Estimates, from a fitted model

For each compound: ML-estimated refractive index; ML-estimated Knoop hardness [GPa]; ML-estimated volume modulus [GPa]; ML-estimated volume per atom [Å³]; ML-estimated temperature of fusion [K]
Sr2K2Te3O12 | 1.79 5.2 90 14.86 1500
monoclinic NaCaK3P2O8 (No. 12) | 1.57 3.19 55 14.13 1400
La2Se2CO2 | 2.44 3.42 59 20.8 1400
GaAl2InP4 (gallium aluminum indium phosphide) | 2.91 6.9 80 21.5 1600
CeP2Br2O8 | 1.79 4.08 31 16.67 850
AgMoO3F (P21/m) | 2.19 2.34 49 13.83 810
CoN2O7H2 | 1.64 1.18 28 10.54 520
monoclinic MoSBr2 (No. 12) | 2.80 1.97 25 24.1 840
KNMo2O8 | 1.94 2.41 32 14.70 820
Na2Ge4BiHO11 | 1.81 4.66 64 13.16 1100
Cs3CdCl5 (cesium cadmium chloride) | 1.61 0.52 14 35.1 850
CsAsH2S4 | 1.93 0.99 13 24.5 560
monoclinic Ba2CeTaO6 (barium cerium tantalum oxide) (No. 12) | 2.03 7.8 130 15.86 2600
WNa3S3F3 | 1.87 1.53 28 18.31 790
Pb2Pd3Ga3K3F22 | 1.56 3.22 52 14.60 950
Ba2PdHfO6 (barium palladium hafnium oxide) | 2.35 11.2 160 13.72 2300
TiSbO4 | 2.25 10.5 130 11.73 1600
ZrCaGe2Te7 | 3.43 1.87 29 30.4 1100
ZnK5Te2F15 | 1.46 1.48 27 16.01 800
BaRbF3 (barium rubidium fluoride) | 1.42 0.81 38 22.0 1300
monoclinic Er2Y2Na2TeO10 (No. 14) | 1.88 7.0 130 13.08 2000
Cs2CuF4(H2O)2 | 1.49 2.08 22 14.35 620
orthorhombic NaHgBr3H4O2 (No. 62) | 1.75 0.60 16 17.84 460
Pb0.525Sr0.27Zr0.475Ti0.73O3 | 2.41 5.9 110 12.82 1600
LaMg3P3 (lanthanum magnesium phosphide) | 3.26 4.26 59 22.6 1700
PbBiDySrO6 | 2.32 5.5 120 14.87 1700
Sr2Rb2Te3O12 | 1.81 5.3 90 15.29 1500
LiLu0.99Ho0.01F4 (lithium lutetium holmium fluoride) | 1.47 2.42 90 11.61 1200
Cl0.06F1.94 | 1.48 0.58 5.9 14.69 110
orthorhombic RbTiFeO4 (rubidium titanium iron oxide) (No. 57) | 1.93 4.70 60 15.90 1400
K2GeO18Br6 | 1.77 2.02 22 15.86 580
NH4MnCl3 (Pm-3m) | 1.67 0.91 21 14.74 560